Estimated by a model fitted to DFT

monoclinic HfO2, Na atom occupying a Hf site paired with a S atom occupying an O site by ML-HSE06 -> binding energy with pair and constituents neutral 4.44 eV
hexagonal GaN, Si on Ga's site next to Ta on Ga's site by surrogate HSE06 -> binding energy at E_F = the conduction band's bottom 0.12 eV